Calculated results with some random noise added

compound & space group & system & theory & remark & result \\
\hline
silicon & - & interstitial Ge (Ge_i) diffusion, q = 0 & approximate r²SCAN & - & barrier to long-range migration in three dimensions 0.22 eV \\
α-quartz silica & P3221, #154 & interstitial H atom next to an interstitial H atom & approximate HSE & the host may rearrange around H_i–H_i(-2) & association energy (H_i^{-} + H_i^{-} ⇌ (H_i-H_i)^{2-}, positive = bound) -0.54 eV \\
monoclinic HfO2 & P21/c & Ta on Hf's site next to interstitial H & approximate HSE & - & E_CBM - E(-/2-) 0.42 eV \\
zinc-blende GaSb & F-43m & Ga on Sb's site next to Si on Sb's site & approximate HSE & Ga_Sb(0) may not be converged & association energy (Ga_Sb^{0} + Si_Sb^{-} ⇌ (Ga_Sb-Si_Sb)^{-}, positive = bound) -0.02 eV \\
ZnTe & F-43m & Cl on Te's site next to N on Te's site & approximate HSE & - & association energy (neutral defects, positive = bound) 2.28 eV \\
monoclinic gallium oxide & - & F replacing O next to Li replacing Ga & approximate HSE & - & association energy (F_O^{+} + Li_Ga^{0} ⇌ (F_O-Li_Ga)^{+}, positive = bound) 0.99 eV \\
bcc tantalum & - & Ta-vacancy-assisted migration of Ta-site Au & approximate r²SCAN & - & barrier to long-range migration in three dimensions 1.55 eV \\
molybdenite (molybdenum disulfide) & P63/mmc, #194 & F replacing S next to Ta replacing Mo & approximate HSE & - & association energy (F_S^{0} + Ta_Mo^{-} ⇌ (F_S-Ta_Mo)^{-}, positive = bound) 0.21 eV \\